Neural-network predictions for materials that may not exist (not calculations).

Sr₄CoGa₃ (#25) by ML-DFT-r2SCAN => absorptive part ε_2 of the interband dielectric function averaged from 800 to 2500 nm 23.0
Ni2Pd2Au (P-3) by ML-DFT-r2SCAN => absorptive part ε_2 of the interband dielectric function averaged from 800 to 2500 nm 50.0